Machine-learning estimates, not calculations

| formula | method | remark | work of separation W_sep [J/m²] |
|---|---|---|---|
| hexagonal InN(11-20)/orthorhombic YCuS2(100) | ML-r2SCAN+rVV10 | - | 1.06 |
| hexagonal Ti2GaC(0001)/tetragonal Ti5Se4(110) | ML-r2SCAN+rVV10 | - | 2.59 |
| cubic KBr(110)/wurtz-stannite AgCd2GaS4(100) | ML-r2SCAN+rVV10 | - | 0.37 |
| B2 ErMg(100)/δ-NbN(100) | ML-r2SCAN+rVV10 | - | 2.51 |
| cubic YP(100)/hexagonal V2AlC(0001) | ML-r2SCAN+rVV10 | - | 2.78 |
| trigonal Co2AlSi2(11-20)/tetragonal Ba2OTe(001) | ML-r2SCAN+rVV10 | this method failed a lab check: work of separation | 0.61 |
| tetragonal MnPd(110)/rhombohedral SrCN2(01-12) | ML-r2SCAN+rVV10 | this method failed a lab check: work of separation | 0.78 |
| Pbam Ru5Si3(100) on P63/mmc Ta4AlC3(0001) | ML-r2SCAN+rVV10 | - | 5.06 |
| marcasite-type CuSe2(101)/fcc Au(100) | ML-r2SCAN+rVV10 | - | 1.25 |
| tetragonal ThOS(001)/tetragonal Cu2HgSiTe4(001) | ML-r2SCAN+rVV10 | - | 0.4 |
| tetragonal Mo5Ge3(110)/Chevrel-phase Mo3Te4(10-11) | ML-r2SCAN+rVV10 | - | 1.92 |
| cubic ZrN(100)/cubic CdTe(110) | ML-r2SCAN+rVV10 | this method failed a lab check: work of separation | 0.85 |
| cubic HfRu(110)/hexagonal TaSi2(0001) | ML-r2SCAN+rVV10 | - | 4.45 |
| Fm-3m Cu(100) on P6/mmm FeSn(10-10) | ML-r2SCAN+rVV10 | - | 2.34 |
| orthorhombic HfSi2(010)/CsCl-type NdZn(100) | ML-r2SCAN+rVV10 | - | 3.59 |
| R-3m Bi3Se4(0001) on Fm-3m ScS(100) | ML-r2SCAN+rVV10 | - | 0.94 |